Machine-learned estimates follow: all values approximate what the named method would give, and none is a calculation or measurement. Some random noise has been added.

The table lists the surrogate r2SCAN bulk-to-interface transfer energy (dopant energy at the best interface site minus that in the semiconductor) for substitutional S at the Si(111) face beneath a layer of Zr5Ge3 (Mn5Si3 type) (remark: an idealized interface) as -1.9 eV.
Within the surrogate r2SCAN approximation, the dopant segregation energy (positive if the dopant prefers the semiconductor interior to every interface site) for a single H interstitial at the interface of TaN on Si(111) (remark: an idealized interface) takes the value about -1.31 eV.
Density functional theory with surrogate r2SCAN puts the bulk-to-interface segregation energy for the Be-on-Si substitution at the Si(001) face beneath a layer of amorphous Ta0.6Si0.4O2.3 (remark: an idealized interface; a learned potential made the glass) at -1.1 eV.
If surrogate r2SCAN is used for substitutional Sb on the Ge site located at the Ge(110)/CaGe (CrB type) boundary (remark: an idealized interface), the resulting dopant segregation energy (best interface site relative to the semiconductor interior, negative if the interface is preferred) is about -0.60 eV.
Property: best-site segregation energy; system: the N_i defect at the Pt3Pb (relaxed from COD 1523554)/Si(001) interface (remark: an idealized interface); surrogate r2SCAN value: -2.1 eV.
Next is the O interstitial at the interface of Ge(001) with an overlayer of amorphous La2O3 (remark: an idealized interface; a learned potential made the glass), where surrogate r2SCAN puts the interface segregation energy at -1.18 eV.
Based on surrogate r2SCAN, the interface segregation energy for one C atom in place of a host Ge atom at the interface that Ge(001) forms with Y3Si5 (remark: an idealized interface) is estimated at -1.2 eV.
The surrogate r2SCAN minimum segregation energy (interface minus semiconductor interior, at the most favourable site) for a single S interstitial at the Si(001) face beneath a layer of AuCu3 (relaxed from COD 9013496) (remark: an idealized interface) is -0.5 eV.
